ML-r²SCAN+rVV10 gives LiIn2PSe2 (I-4m2) a hole mass of 0.80 m0.
ML-r²SCAN+rVV10 gives P-31m PbSb2O6(10-12) with a R-3c Cr2O3(01-12) overlayer (remark: this method failed a lab check) a work of separation of 1.49 J m-2.
ML-HSE06 + spin-orbit coupling predicts that the Zn0.4375Cd0.5625S/In0.125Al0.8125Ga0.0625P interface (substrate: GaAs(001)) (remark: this method failed a lab check) has a valence band lineup (Zn0.4375Cd0.5625S measured from In0.125Al0.8125Ga0.0625P) of -0.76 eV.
ML-r²SCAN+U predicts that Cu2Pd3O8 (P-1) has an estimated VBM–CBM gap of 0.72 eV.